formula & theory & density [g/cm³] \\
\hline
amorphous Si59Al31Sc10 oxide & an ML model of a learned potential & 2.47 \\
amorphous As$_{12}$Ge$_{36}$Se$_{47}$Si$_{5}$ & an ML model of a learned potential & 4.43 \\
amorphous Mn47Se44Y9 oxynitride with 32% N & an ML model of a learned potential & 3.96 \\
amorphous Ge16Se73Te11 & an ML model of a learned potential & 4.24 \\
amorphous Ta$_{0.46}$Si$_{0.33}$La$_{0.21}$O$_{x}$N$_{y}$ (N/(N+O) = 0.4) & an ML model of a learned potential & 6.09 \\
amorphous Si$_{0.49}$Sc$_{0.35}$Al$_{0.12}$Ta$_{0.04}$O$_{1.785}$ & an ML model of a learned potential & 3.03 \\
amorphous Si$_{0.32}$Sr$_{0.29}$Al$_{0.26}$Ti$_{0.13}$O$_{1.58}$ & an ML model of a learned potential & 3.28 \\
amorphous Ga27As28Se45 & an ML model of a learned potential & 4.56 \\
amorphous Ga$_{16}$Ge$_{40}$S$_{44}$ & an ML model of a learned potential & 3.79 \\
amorphous La$_{0.5}$Al$_{0.25}$Si$_{0.18}$Sc$_{0.07}$O$_{1.59}$ & an ML model of a learned potential & 4.81 \\
amorphous Ge$_{21}$Se$_{54}$Si$_{12}$Te$_{13}$ & an ML model of a learned potential & 3.96 \\
amorphous Ge$_{20}$S$_{72}$Si$_{8}$ & an ML model of a learned potential & 2.08 \\
amorphous Sc$_{0.63}$Ga$_{0.37}$O$_{1.5}$ & an ML model of a learned potential & 4.06 \\
amorphous Si$_{0.86}$Ti$_{0.08}$Al$_{0.06}$O$_{x}$N$_{y}$ (N/(N+O) = 0.17) & an ML model of a learned potential & 2.44 \\
amorphous S$_{58}$Sb$_{15}$Sc$_{9}$Se$_{11}$Si$_{7}$ & an ML model of a learned potential & 3.22 \\
amorphous Si$_{0.57}$Ti$_{0.43}$O$_{2}$ & an ML model of a learned potential & 2.80 \\